Estimates from a network trained on simulations for materials that may not exist (not first-principles results):

With ML-DFT (r2SCAN), we obtain for HfScC (P3m1, #156) an Im ε_inter at ħω = 1 eV of 18.6.